Surrogate-model predictions for materials that may not exist:

ML-r2SCAN+U run on BaMn8O16 in P-1 finished: effective mass (holes) = 7 m0
ML-r2SCAN+rVV10 with HSE06 band edges run on hexagonal C(0001) on a rhombohedral InSe(0001) substrate (remark: this method failed a lab check) finished: electron injection barrier = 0.0 eV
ML-r2SCAN with HSE06 band edges run on Ba2Ca(BO3)2 in C2/m, F on O's site, in the growth that favours it most (remark: further charges may be stable) finished: energy of defect formation with the Fermi level at the gap centre = 0.7 eV
ML-DFT (r2SCAN) run on Th2COTe in P3m1, at 300 K finished: lattice thermal conductivity κ_pure of isotopically pure material = 8 W m⁻¹ K⁻¹